The following values are all machine-learning estimates of the named functional's results, rather than calculations or measurements. Some random noise has been added.

With ML-predicted HSE06, the binding energy for a complex of the W_i defect and one Pt atom in place of a host B atom at nearest-neighbour separation in zinc-blende BAs (remark: all defects neutral) is 0.67 eV.
We consider As substituting for Ce and interstitial Sc in adjacent positions in the CeO2 (Fm-3m) lattice (remark: all defects neutral), for which the ML-predicted HSE06 binding energy is 2.7 eV.
The ML-predicted r2SCAN number for the interface segregation energy (lowest-energy interface site minus semiconductor bulk site) of Mg occupying one Ge site at the junction of W and Ge(111) (remark: an idealized interface) is -1.97 eV.
Checked the ML-predicted r2SCAN+rVV10 interfacial work of separation (both surfaces relaxed, impurity retained by the one that binds it more strongly) for TiB(210) (FeB structure) coated with Ti(0001), with an amount of N equivalent to 0.38 ML at the boundary (remark: this method has passed no lab check, and failed one on pairs that react) and got 4.1 J/m2.
The ML-predicted r2SCAN number for the segregation energy (minimum dopant energy over interface sites minus its energy within the semiconductor) of the RhIn/Si(001) interface with Bi substituting for Si (remark: an idealized interface) is -1.30 eV.
